Formula; Symmetry; Case; Functional; Remark; Result
CaAu₂Ga₂; No. 129; -; ML-DFT (r2SCAN); -; shear modulus 20.4 GPa
TbCd3; P63/mmc; (0001) surface; ML-RPBE; -; adsorption energy of O by RPBE -1.63 eV
TaTe₂/InGaP₂(001) contact; -; -; ML-r2SCAN with HSE06 band edges; this method failed a lab check; electron barrier 1.04 eV
amorphous Al72Si15Hf13 oxynitride with 35% N; -; -; ML-r2SCAN+rVV10; a learned potential made the glass; Young's modulus 175 GPa
Tl₄CS₂O₂; No. 10; -; ML-hybrid DFT (HSE06); -; electronic permittivity 6.78
Ba2OsO6; Fm-3m; -; ML-r2SCAN+U and PBEsol+U; -; electronic permittivity 5.56
Cr₂Ag₂Au₂S₇O₃; No. 111; -; ML-DFT (r2SCAN); -; hole mass 1.13 m_e
NaBO₂; No. 122; at 300 K; ML-DFT (r2SCAN); -; isotopically pure lattice thermal conductivity 11.6 W/(m K)
La₂Au₅S₃; No. 15; -; ML-DFT (r2SCAN); -; plasma frequency 2.43 eV
Na₄Ag₂BiAs; No. 38; neutral vacancy on the sodium sublattice, Na-rich; ML-DFT (r2SCAN); -; defect formation energy 1.56 eV
Si0.125Ge0.875/Si0.46875Ge0.53125 on Al0.625Ga0.375As(001); -; -; ML-HSE06 with spin–orbit coupling; this method failed a lab check; hole barrier from the first layer into the second 0.22 eV
RbHfNS; No. 11; -; ML-hybrid DFT (HSE06); -; predicted band gap 2.68 eV
Al4Sb3P; P-43m; (100) surface; an ML model of the study of adsorption in HSE06 (starting from r2SCAN+rVV10's structures); -; adsorption energy of S by HSE06 -1.13 eV
LiMgIrH₆; No. 163; -; ML-DFT (r2SCAN); -; shear modulus 32.1 GPa
TlSc(SO4)2; P-3m1; -; ML-r2SCAN+rVV10; -; energy of formation -2.04 eV per atom
tetragonal MgAs₄(101)/tetragonal Cs₂HgO₂(001) interface; -; -; ML-r2SCAN+rVV10 with HSE06 band edges; -; valence offset (film less substrate) 0.80 eV
cubic SnTe(110) deposited on ferroelectric orthorhombic ZrO₂(110); -; -; ML-r2SCAN+rVV10; this method failed a lab check; work of separation 0.77 J/m²
Lu2Cu2Sn; P4/mbm; -; ML-DFT (r2SCAN); -; energy of formation -0.47 eV per atom
PtNiO₃; No. 2; neutral vacancy on the nickel sublattice, Ni-rich; ML-r2SCAN+U; -; defect formation energy 3.64 eV
BaMgFe₄O₈; No. 162; -; ML-GW (G₀W₀@r2SCAN); -; predicted band gap 4.08 eV
ZnNiTiO₄; No. 91; -; ML-r2SCAN+U; without LO-TO splitting; top optical phonon 718 cm⁻¹
Zr₄TeSe₃; No. 129; -; ML-r2SCAN+D3; -; shear modulus 39.8 GPa
LaNi₂Ag; No. 198; -; ML-DFT (r2SCAN); -; resistivity at 300 K 57 μΩ cm
Rh₂AuSn₂; No. 127; (100) face; ML-DFT (r2SCAN); -; surface energy 1.03 J/m²
a-GeSbS (atomic ratio Ge:Sb:S = 16:21:63); -; -; an ML model of a learned potential; -; density 3.30 g/cm³
GdReH₂BrCl₇; No. 164; temperature: 300; ML-r2SCAN+rVV10; -; mean lattice thermal conductivity with one isotope of each element at 300 K by the Boltzmann equation in r2SCAN 0.84 W/(m K)
GaSb/In0.6875Al0.3125As0.75Sb0.25 on InP(110); -; -; ML-HSE06 with spin–orbit coupling; this method failed a lab check; electron barrier from the first layer into the second -0.34 eV
Mg₃CoCu₂F₁₂; No. 1; -; ML-hybrid DFT (HSE06); -; predicted band gap 3.51 eV
Sr4PdCu3; P4/mmm; Cu and Pd on each other's sites, charge: 0; ML-DFT (r2SCAN); -; energy to exchange two nearby atoms 0.01 eV
Al₄SbAs₃; No. 215; carbon dopant on an arsenic site; ML-r2SCAN+rVV10 with HSE06 band edges; further charges may be stable; transition level above valence band (0/-1) 0.07 eV
Al₂Sr₂O₅/GaN; -; -; ML-r2SCAN with hybrid band edges; "a learned potential made the glass; this method failed a lab check"; electron barrier 1.96 eV
Cs₁₄NaIn₂P₇; No. 164; -; ML-r2SCAN+rVV10, quasi-harmonic to first order; -; mean linear thermal expansion at 300 K by r2SCAN 27.8 10⁻⁶/K